Surrogate-model predictions

{"formula": "bixbyite In2O3", "case": "indium-site zinc next to indium-site beryllium (Zn_In–Be_In)", "xc": "estimated HSE", "binding energy (positive if they attract) (between neutral defects) [eV]": 1.09}
{"formula": "3C-CSi", "case": "chromium interstitial defect next to carbon-site antimony (Cr_i–Sb_C)", "xc": "ML-HSE", "binding energy (positive if they attract) (Sb_C(+1) + Cr_i(0) → Sb_C–Cr_i(+1)) [eV]": 0.33}